Surrogate-model predictions

## Ba<sub>3</sub>SnO(110) [Pm-3m]/ScPt(110) [Pm-3m] junction
estimated r2SCAN+rVV10 results
work of interfacial separation: 0.81 J/m^2

## Pm-3m PrMg(100) on P-6m2 ZrTe(10-10)
estimated r2SCAN+rVV10 results
work of interfacial separation: 1.73 J/m^2

## Pm-3n V3Sn(100) on Pm-3m ScAl3(100)
estimated r2SCAN+rVV10 results
work of interfacial separation: 3.29 J/m^2

## Ac(100) [Fm-3m]/YSi(001) [Cmcm] junction
estimated r2SCAN+rVV10 results
work of interfacial separation: 1.66 J/m^2